Bear in mind that K2Yb2Al2O7 has an ML-estimated atomic volume of 13.81 Å³/atom.